Machine-learning estimates, not calculations

When a Zr(101̄1) (P6₃/mmc)/FeP₂(101) (Pnnm) junction is calculated with ML-r2SCAN+rVV10 (remark: this method failed a lab check: work of separation), the interface separation energy is 4.66 J/m^2. When a Ca(100) (Fm3̄m)/MgB₉N(0001) (R3̄m) junction is calculated with ML-r2SCAN+rVV10 (remark: this method failed a lab check: work of separation), the interface separation energy is 1.47 J/m^2. We ran ML-r2SCAN+rVV10 on a Co₂MnSn(111) (Fm3̄m)/Ni₂Si(101) (Pnma) junction and found that its interface separation energy is 4.44 J/m^2. When a TiW(100) (Fd3̄m) [bcc (100)]/IrGe₄(0001) (P3₁21) junction is calculated with ML-r2SCAN+rVV10, the interface separation energy is 4.18 J/m^2. We ran ML-r2SCAN+rVV10 on a Th(110) (Fm3̄m)/TiSi₂(001) (Cmcm) junction and found that its interface separation energy is 2.71 J/m^2. We ran ML-r2SCAN+rVV10 on a Ca₂SnO₄(101) (Pbam)/K₂Se(110) (Fm3̄m) junction and found that its interface separation energy is 0.68 J/m^2. When an YH₂(110) (Fm3̄m)/WP₂(021) (Cmc2₁) junction is calculated with ML-r2SCAN+rVV10, the interface separation energy is 2.14 J/m^2. When a Sc₅Ge₃(101̄0) (P6₃/mcm)/YSi(111) (Cmcm) junction is calculated with ML-r2SCAN+rVV10, the interface separation energy is 2.41 J/m^2. When Aem2 Ta3S2(010) on R-3m Sb(0001) is calculated with ML-r2SCAN+rVV10, the interface separation energy is 0.27 J/m^2. We ran ML-r2SCAN+rVV10 on a RuO₂(110) (P4₂/mnm)/Ta₂GaC(0001) (P6₃/mmc) junction and found that its interface separation energy is 4.89 J/m^2. When a Ti₂O₃(112̄0) (R3̄c)/PbCl₂(100) (Pnma) junction is calculated with ML-r2SCAN+rVV10 (remark: this method failed a lab check: work of separation), the interface separation energy is 0.65 J/m^2. We ran ML-r2SCAN+rVV10 on an Al(110) (Fm3̄m)/C(0001) (P6₃/mmc) junction and found that its interface separation energy is 0.27 J/m^2. We ran ML-r2SCAN+rVV10 on an InP(100) (F4̄3m)/KDyS₂(101̄4) (R3̄m) junction and found that its interface separation energy is 0.77 J/m^2. We ran ML-r2SCAN+rVV10 on a BaMoO₃(110) (Pm3̄m)/MgAl₂O₄(110) (Fd3̄m) junction (remark: this method failed a lab check: work of separation) and found that its interface separation energy is 2.74 J/m^2. When a BaF₂(110) (Fm3̄m)/InS(010) (Pnnm) junction is calculated with ML-r2SCAN+rVV10, the interface separation energy is 0.49 J/m^2. We ran ML-r2SCAN+rVV10 on R-3m CaCN2(11-20) on R-3m MgCN2(01-12) and found that its interface separation energy is 0.64 J/m^2. We ran ML-r2SCAN+rVV10 on Cmcm TiSi2(021) on P-6m2 WC(10-10) and found that its interface separation energy is 3.23 J/m^2. When R3m BaTiO3(11-20) on Fm-3m BaO(100) is calculated with ML-r2SCAN+rVV10, the interface separation energy is 0.55 J/m^2. When a Hf₃AlN(001) (Cmcm)/BaZrO₃(100) (Pm3̄m) junction is calculated with ML-r2SCAN+rVV10 (remark: this method failed a lab check: work of separation), the interface separation energy is 2.15 J/m^2. When a CoGa₃(100) (P4₂/mnm)/LaTe(100) (Fm3̄m) junction is calculated with ML-r2SCAN+rVV10, the interface separation energy is 1.72 J/m^2. We ran ML-r2SCAN+rVV10 on a CaAg(001) (Cmcm)/BaMoO₃(110) (Pm3̄m) junction and found that its interface separation energy is 1.52 J/m^2. We ran ML-r2SCAN+rVV10 on P-3m1 BaMg2As2(0001) on Fd-3m Si(110) and found that its interface separation energy is 1.1 J/m^2. When a MoN(101̄0) (P6₃mc)/Zr₃Te(100) (I4̄) junction is calculated with ML-r2SCAN+rVV10, the interface separation energy is 3.15 J/m^2. We ran ML-r2SCAN+rVV10 on an Au₂O₃(100) (Fdd2)/Rb₂S₃(110) (Cmc2₁) junction and found that its interface separation energy is 1.15 J/m^2. We ran ML-r2SCAN+rVV10 on an Au(100) (Fm3̄m)/NaH(100) (Fm3̄m) junction (remark: this method failed a lab check: work of separation) and found that its interface separation energy is 1.25 J/m^2. We ran ML-r2SCAN+rVV10 on a MoO₂(101̄) (P2₁/c)/Cr₂AlC(0001) (P6₃/mmc) junction and found that its interface separation energy is 3.58 J/m^2. When a RbGeI₃(100) (Pm3̄m)/Ba₂CaWO₆(110) (I4/m) junction is calculated with ML-r2SCAN+rVV10, the interface separation energy is 0.87 J/m^2. When a Zr(101̄0) (P6₃/mmc)/RuAl(100) (Pm3̄m) junction is calculated with ML-r2SCAN+rVV10, the interface separation energy is 5.82 J/m^2. When a Pt(100) (Fm3̄m)/Cu₆Sn₅(001) (C2/c) junction is calculated with ML-r2SCAN+rVV10, the interface separation energy is 3.71 J/m^2. When a film of Pd(111) on CoSi(001) (FeSi structure) is calculated with ML-r2SCAN+rVV10 (remark: this method has passed no lab check, and failed one on pairs that react), the work of interfacial separation per unit area is 3.81 J/m^2. When a HoRh(111) (Pm3̄m)/TaSi₂(0001) (P6₄22) junction is calculated with ML-r2SCAN+rVV10, the interface separation energy is 4.02 J/m^2. When a ZrTe(101̄0) (P6̄m2)/Ni₃Sn₄(100) (C2/m) junction is calculated with ML-r2SCAN+rVV10, the interface separation energy is 1.37 J/m^2.